These calculated values have been blurred a little, so none is exact

| Compound | Space group | System | Functional | Remark | Result |
|---|---|---|---|---|---|
| 3C-silicon carbide | F$\bar{4}$3m, No. 216 | N substituting for C adjacent to C on the Si site | approximate HSE06 hybrid DFT | - | binding energy E$_{b}$ for C$_\text{Si}$ (q = 0) + N$_\text{C}$ (q = +1) + e⁻ -> (C$_\text{Si}$-N$_\text{C}$) (q = 0) (isolated defects minus complex) 0.43 eV |
| alpha-quartz SiO2 | P3221 | As on Si's site next to C on O's site | approximate HSE06 hybrid DFT | As_Si–C_O(+1) can rearrange into a lower defect; As_Si–C_O can rearrange into a lower defect | binding energy E$_{b}$ for As$_\text{Si}$ (q = +1) + C$_\text{O}$ (q = 0) -> (As$_\text{Si}$-C$_\text{O}$) (q = +1) (isolated defects minus complex) 1.7 eV |
| monoclinic ZrO2 | P21/c | F on O's site next to Sr on Zr's site | approximate HSE06 hybrid DFT | - | binding energy E$_{b}$ for n-type limit, E$_{F}$ = E$_{c}$ (isolated defects minus complex) 0.57 eV |
| m-hafnium oxide | - | Nb substituting for Hf adjacent to C substituting for O | approximate HSE06 hybrid DFT | - | binding energy E$_{b}$ for C$_\text{O}$ (q = +1) + Nb$_\text{Hf}$ (q = +1) -> (C$_\text{O}$-Nb$_\text{Hf}$) (q = +2) (isolated defects minus complex) 0.83 eV |
| wurtzite aluminum nitride | P6$_{3}$mc, No. 186 | Sc substituting for Al adjacent to O substituting for N | approximate HSE06 hybrid DFT | - | binding energy E$_{b}$ for n-type limit, E$_{F}$ = E$_{c}$ (isolated defects minus complex) 0.07 eV |
| IGZO | P2/m, No. 10 | N substituting for O adjacent to Al substituting for Zn, alloy in an ordered configuration | approximate HSE06 hybrid DFT | Al_Zn–N_O(+5) has rearranged away from the named sites; Al_Zn–N_O(+5) may not be converged; the host may rearrange around Al_Zn–N_O(+5); N_O(+4) may not be converged | binding energy E$_{b}$ for Al$_\text{Zn}$ (q = +1) + N$_\text{O}$ (q = +4) -> (Al$_\text{Zn}$-N$_\text{O}$) (q = +5) (isolated defects minus complex) -1.79 eV |
| zinc-blende gallium arsenide | F$\bar{4}$3m, No. 216 | O substituting for As adjacent to Mg substituting for Ga | approximate HSE06 hybrid DFT | the host may rearrange around O_As(-1) | binding energy E$_{b}$ for Mg$_\text{Ga}$ (q = -1) + O$_\text{As}$ (q = -1) -> (Mg$_\text{Ga}$-O$_\text{As}$) (q = -2) (isolated defects minus complex) 1.16 eV |
| sapphire (alumina) | - | O vacancy adjacent to Ge substituting for Al | approximate HSE06 hybrid DFT | Ge_Al–v_O(-3) can rearrange into a lower defect; Ge_Al–v_O can rearrange into a lower defect; some electrons of Ge_Al(-3) may be the host's own | binding energy E$_{b}$ for Ge$_\text{Al}$ (q = -3) + V$_\text{O}$ (q = 0) -> (Ge$_\text{Al}$-V$_\text{O}$) (q = -3) (isolated defects minus complex) 3 eV |
| wurtzite gallium nitride | P6$_{3}$mc, No. 186 | P substituting for N adjacent to Li substituting for Ga | approximate HSE06 hybrid DFT | Li_Ga–P_N can rearrange into a lower defect | binding energy E$_{b}$ for Li$_\text{Ga}$ (q = -1) + P$_\text{N}$ (q = 0) -> (Li$_\text{Ga}$-P$_\text{N}$) (q = -1) (isolated defects minus complex) 1.24 eV |